Estimates for ideal, clean interfaces

1. tetragonal ZrO2(100) with a BeS(100) overlayer: ML-r²SCAN+rVV10 work of interfacial separation 1.97 J m-2
2. NbRuSb(100) with a cubic CdSe(100) overlayer: ML-r²SCAN+rVV10 work of interfacial separation 1.68 J m-2
3. Ru(0001) on SrMoO3(110) (cubic perovskite structure): ML-r²SCAN+rVV10 (remark: this method has passed no lab check, and failed one on pairs that react) work of separation (WoS) 2.3 J m-2
4. P21/c Pt5Se4(001) on I-43d Cu15Si4(110): ML-r²SCAN+rVV10 work of interfacial separation 2.11 J m-2
5. SrMnO3(111) with a trigonal SiO2(10-10) overlayer: ML-r²SCAN+rVV10 work of interfacial separation 3.11 J m-2
6. Ca4Bi2O(001) with an InSe(0001) [P-6m2] overlayer: ML-r²SCAN+rVV10 work of interfacial separation 0.38 J m-2
7. ScTaO4(110) with a BaSnO3(110) overlayer: ML-r²SCAN+rVV10 work of interfacial separation 1.94 J m-2
8. Bi2GeTe4(0001) with an InP(110) overlayer: ML-r²SCAN+rVV10 work of interfacial separation 0.23 J m-2
9. hexagonal Si3N4(10-10) with a NiMnSb(100) overlayer: ML-r²SCAN+rVV10 (remark: this method failed a lab check: work of separation) work of interfacial separation 2.34 J m-2
10. TlI(010) with a Mo(100) overlayer: ML-r²SCAN+rVV10 (remark: this method failed a lab check: work of separation) work of interfacial separation 1.38 J m-2
11. KSnAs(10-10) with a MoB2(10-11) overlayer: ML-r²SCAN+rVV10 (remark: this method failed a lab check: work of separation) work of interfacial separation 1.36 J m-2
12. AlInAs2(100) [zincblende (110)] with a Ni3S2(01-12) overlayer: ML-r²SCAN+rVV10 (remark: this method failed a lab check: work of separation) work of interfacial separation 1.45 J m-2
13. Bi2Se3O10(110) with a Pa(110) overlayer: ML-r²SCAN+rVV10 (remark: this method failed a lab check: work of separation) work of interfacial separation 6.48 J m-2
14. LiTaO3(10−10) (lithium niobate type) covered by Fe(110): ML-r²SCAN+rVV10 (remark: this method failed a lab check: a work of adhesion's change between two substrates) work of separation (WoS) 1.51 J m-2
15. VTc(111) with an YNi2(111) overlayer: ML-r²SCAN+rVV10 work of interfacial separation 3.84 J m-2
16. tetragonal MoO2(100) with a TiRu(110) overlayer: ML-r²SCAN+rVV10 work of interfacial separation 3.22 J m-2
17. Cr2AlC(0001) with a Mg(10-10) overlayer: ML-r²SCAN+rVV10 work of interfacial separation 2.92 J m-2
18. SiC(110) [F-43m] with a BaSrTi2O6(100) [perovskite (110)] overlayer: ML-r²SCAN+rVV10 work of interfacial separation 3.09 J m-2
19. CaAgAs(10-10) with a SrCuAs(0001) overlayer: ML-r²SCAN+rVV10 work of interfacial separation 1.71 J m-2
20. CaI2(0001) with a Cs2TeBr6(111) overlayer: ML-r²SCAN+rVV10 work of interfacial separation 0.17 J m-2
21. PtSe2(0001) with a PdTe(10-10) overlayer: ML-r²SCAN+rVV10 work of interfacial separation 0.36 J m-2
22. cubic GaN(110) with a Bi(01-15) overlayer: ML-r²SCAN+rVV10 (remark: this method failed a lab check: work of separation) work of interfacial separation 0.71 J m-2
23. Fd-3m Ca2Ta2O7(110) on R-3m SrNiF6(10-10): ML-r²SCAN+rVV10 work of interfacial separation 0.61 J m-2
24. Na(110) with a Ca(111) overlayer: ML-r²SCAN+rVV10 work of interfacial separation 0.69 J m-2